Properties predicted by machine learning (not calculations).

[ML-r2SCAN, quasi-harmonic to first order] Au13Ga3 (No. 38): r2SCAN-calculated average linear thermal expansivity at T = 300 K = 19 10⁻⁶/K
[ML-r2SCAN+rVV10] CuPd(110) deposited on monazite-type LaPO4(001) (remark: this method failed a lab check): W_sep = 0.8 J/m²
[ML-r2SCAN+rVV10] amorphous Ti90Lu10 oxynitride with 43% N (remark: a learned potential made the glass): density ρ = 4.8 g/cm³
[ML-r2SCAN+rVV10] Sr18Mg8Te9S8O9 (C2/m) (remark: without LO-TO splitting): highest Γ-point phonon frequency = 575 cm⁻¹